Machine-learning estimates, not calculations

At the ML-predicted HSE06 level, interstitial Cu next to interstitial F in β-Ga2O3 (C2/m) shows an equilibrium binding energy at mid-gap of 0.98 eV.
According to surrogate HSE06, Si on the Al sublattice next to an interstitial C atom in α-Al2O3 has a charge-conserving binding energy for Si_Al(+1) + C_i(-1) → Si_Al–C_i(0) of 1.13 eV.
According to ML-predicted HSE06, Ta on Sc's site next to interstitial vanadium (V, which isn't a vacancy) in cubic Sc2O3 (Ia-3) has a binding energy (positive if they attract) (Ta_Sc(+1) + vanadium_i(0) → Ta_Sc–vanadium_i(+1)) of 0.97 eV.
According to ML-estimated HSE06, the Cu_Mg-Te_O pair in rock-salt MgO has an energy gain upon Cu_Mg(0) + Te_O(+2) → Cu_Mg–Te_O(+2) of 1.32 eV.
At the estimated HSE06 level, Re on In's site next to interstitial H in bixbyite In2O3 (Ia-3) shows a binding energy (positive if they attract) (Re_In(+4) + H_i(+1) → Re_In–H_i(+5)) of -1.16 eV.
At the ML-HSE06 level, a nearest-neighbor pair of a K atom at an interstitial site and Be on the Si site in hafnon, HfSiO4 shows a binding energy (attraction positive) for Be_Si(-2) + K_i(+1) → Be_Si–K_i(-1) of 1.64 eV.
At the ML-predicted HSE06 level, Zr on Sn's site next to a vacancy of Sn in rutile SnO2 shows a complex binding energy for total charge -4 of 0.97 eV.
At the ML-predicted HSE06 level, a complex of the Ba_Zr substitutional defect and a single La atom replacing Zr at nearest-neighbour separation in monoclinic ZrO2 shows a reaction energy gain for Ba_Zr(+1) + La_Zr(0) → Ba_Zr–La_Zr(+1) of 0.44 eV.
At the surrogate HSE06 level, beryllium replacing a gallium atom paired with silicon substituting for oxygen in InGaZnO4 (P2/m) (an ordered alloy) shows a fixed-charge binding energy for Be_Ga(-1) + Si_O(+4) → Be_Ga–Si_O(+3) of 3.08 eV.
At the ML-HSE06 level, a calcium atom occupying a copper site next to gallium substituting for copper in cuprite Cu2O shows an energy released by the reaction Ca_Cu(+1) + Ga_Cu(0) → Ca_Cu–Ga_Cu(+1) of 0.28 eV.
According to ML-HSE06, an extra, interstitial Na atom beside substitutional P on the Si sublattice in α-quartz SiO2 has a binding energy (positive if they attract) (Fermi level at the conduction band's bottom) of 0.53 eV.
At the surrogate hybrid DFT (HSE06) level, a Mg-for-Si substitution complexed with a vanadium interstitial in beta-Si3N4 (P6_3/m) shows a pair binding energy (energy released on pairing) for Mg(Si)^{2-} + vanadium(i)^{0} ⇌ (Mg(Si)–vanadium(i))^{2-} of 0.47 eV.
According to ML-predicted HSE06, Nb on the Hf sublattice and the Mn interstitial on neighbouring sites in baddeleyite-type HfO2 has a binding energy of the +2 complex of 0.07 eV.
According to estimated HSE06, the Al_W-Mg_W complex in 2H-WS2 has a charge-conserving binding energy for Al_W(-2) + Mg_W(-1) → Al_W–Mg_W(-3) of 0.09 eV.
According to ML-HSE06, C on Ga's site next to interstitial C in wurtzite GaN (P63mc) has a stabilization energy of the pair in C_Ga(+1) + C_i(-1) → C_Ga–C_i(0) of 3.41 eV.
According to ML-HSE06, one H atom in an interstitial position and the Sn_Ca substitutional defect side by side in cubic CaF2 has a binding energy of the complex formed via Sn_Ca(-2) + H_i(-1) → Sn_Ca–H_i(-3) of -0.11 eV.
At the ML-estimated HSE06 level, Se on S's site next to interstitial Ni in zinc-blende ZnS (F-43m) shows a neutral complex dissociation energy of 0.14 eV.
At the estimated HSE06 level, a Ca atom occupying a Hf site paired with Ga on the Zr site in Hf0.5Zr0.5O2 in hafnia's polar orthorhombic form, with Hf and Zr in alternate (001) planes shows a binding energy (positive if they attract) (Ca_Hf(0) + Ga_Zr(-1) → Ca_Hf–Ga_Zr(-1)) of 0.85 eV.
According to ML-HSE06, a C atom occupying a Zr site beside substitutional C on the O sublattice in zircon-type ZrSiO4 has a reaction energy gain for C_O(-2) + C_Zr(0) → C_O–C_Zr(-2) of 2.96 eV.
According to estimated HSE06, the Cl_i defect with N at a site normally held by P as its nearest neighbour in zinc-blende InP (F-43m) has a binding energy (positive if they attract) (between neutral defects) of 0.64 eV.
According to ML-predicted HSE06, interstitial O beside F in place of one N atom in h-BN has a binding energy for all-neutral constituents of 5.81 eV.
At the ML-HSE06 level, Sn on Al's site next to interstitial C in wurtzite AlN (P63mc) shows a binding energy (positive if they attract) (between neutral defects) of 2.15 eV.
According to ML-estimated HSE06, Mo at a site normally held by Ti immediately neighbouring Zn at a site normally held by Ti in anatase TiO2 has a binding energy (positive if they attract) (between neutral defects) of 4.57 eV.
At the surrogate HSE06 level, the 1NN complex of Zn occupying one Si site with Sc substituting for Si in silicon shows a reaction energy gain for Sc_Si(0) + Zn_Si(0) → Sc_Si–Zn_Si(0) of 1.68 eV.
According to estimated HSE06, the Ti_Ga-F_i complex in 3C-GaP has a binding energy (positive if they attract) (Ti_Ga(+1) + F_i(-1) → Ti_Ga–F_i(0)) of 0.84 eV.
At the surrogate HSE06 level, Mg on the Zn site next to Ni at a Zn site in zincite (ZnO) shows a charge-conserving binding energy for Mg_Zn(0) + Ni_Zn(+1) → Mg_Zn–Ni_Zn(+1) of -0.02 eV.
According to surrogate HSE06, a nearest-neighbor pair of interstitial Na and a Cr atom at an interstitial site in C (Fd-3m) has a defect-pair binding energy for Cr_i(+2) + Na_i(+1) → Cr_i–Na_i(+3) of -1.29 eV.
At the ML-predicted HSE level, a vanadium interstitial defect paired with yttrium on the silicon site in sinoite (disilicon dinitride oxide) shows an E$_{b}$ (neutral defects, energy cost of separating the pair) of 4.36 eV.
According to surrogate HSE06, La at a site normally held by W with Mo occupying one W site as its nearest neighbour in 2H-WSe2 (P63/mmc) has a binding energy when E_F lies at mid-gap of -0.07 eV.
According to estimated hybrid DFT (HSE06), a vanadium-for-carbon substitution next to a phosphorus-for-carbon substitution in 4H-SiC has a binding energy (E_F at the VBM, energy cost of separating the pair) of -0.58 eV.
According to surrogate HSE06, a N_i interstitial next to interstitial sodium in zinc-blende GaAs has a binding energy (positive if they attract) (Fermi level at mid-gap) of 0.79 eV.
At the ML-predicted HSE06 level, Li on Mo's site next to interstitial N in molybdenite (MoS2) (P63/mmc) shows a complex binding energy, Li_Mo(-1) + N_i(+1) → Li_Mo–N_i(0) of 1.93 eV.